LiGa (Cmcm) was studied in ML-DFT-PBEsol, where its energy of formation equals -0.3 eV/atom.

ordered Ca0.5Sr0.5Br2 (C2/m) was studied in ML-r²SCAN+rVV10, where its mean electron mass equals 0.6 m_e.

Within ML-DFT-r2SCAN, MgGe(VO4)2 (C2/m) is found to have a static permittivity of 10.

Nb on W's site in La2W2O9 (P-1) was studied in ML-DFT-HSE06 (remark: further charges may be stable), where its transition level above valence band (+1/0) equals 0.7 eV.